Approximate values from a learned model for known or invented materials (not simulated directly)

We ran ML-r2SCAN meta-GGA on Pd7BiSn2 in #139 and found that its bulk modulus K is 135 GPa.
When La2Mg14In3 in #166 is calculated with ML-r2SCAN meta-GGA, the predicted energy band gap is 0.00 eV.
We ran ML-r2SCAN meta-GGA on an isolated Al impurity in zirconium in #229 and found that its solution energy relative to the elemental solute is -0.81 eV.
When R-3m MgCN2(01-12) on P63mc GaN(11-20) is calculated with ML-r2SCAN+rVV10 with HSE06 band edges, the valence band lineup (MgCN2 measured from GaN) is -0.55 eV.
When the (211) surface of Rh3Ni in Pm-3n is calculated with ML-r2SCAN meta-GGA, the E_vac − EF is 4.76 eV.
We ran ML-r2SCAN with HSE06 band edges on a Si_{Ga} center in ordered Ga0.25Al0.75N in #31 (remark: further charges may be stable) and found that its (+/0) level relative to the valence band maximum is 4.94 eV.
When YGaTe3 in P21/c is calculated with ML-DD-RSH-CAM with spin-orbit coupling, the predicted energy band gap is 1.23 eV.
We ran ML-r2SCAN meta-GGA on amorphous Ge–B–P–Zr–O–N (15.4 at.% Ge, 9.7 at.% B, 10.1 at.% P, 2.2 at.% Zr, 37.5 at.% O and 25 at.% N) (remark: a learned potential made the glass) and found that its εs is 7.7.
When Li2V2P6O18·14H2O in P1 is calculated with ML-r2SCAN+U+rVV10, the shear modulus μ is 17.6 GPa.
When amorphous Ge14S6Se52Te28 is calculated with ML-r2SCAN+rVV10 (remark: a learned potential made the glass), the Young's modulus (Y) is 15.4 GPa.
We ran ML-r2SCAN+U on Ca6Co3FeO12 in #5 and found that its mh* is 5.8 m0.
When Li2Zr8Zn2CuRh10 in #123 is calculated with ML-r2SCAN meta-GGA, the predicted energy band gap is 0.00 eV.
We ran ML-r2SCAN+rVV10 on M'-GdTaO4(001) on tetragonal SnO2(100) (remark: this method failed a lab check) and found that its work of interfacial separation is 1.75 J m⁻².
We ran ML-r2SCAN+U on Ga and Mn on each other's sites in Ca2MnGaO5 in Ima2 (charge: 0) and found that its total energy change on exchanging the positions of two nearby atoms is 0.98 eV.
We ran ML-r2SCAN meta-GGA on BaSc6NiSn2Ge5 in #107 and found that its bulk resistivity at room temperature is 68 uOhm cm.
When Hf9WN14 (11-21) in #173 (from the bulk band edges) is calculated with ML-HSE06 hybrid DFT, the ionisation energy is 5.42 eV.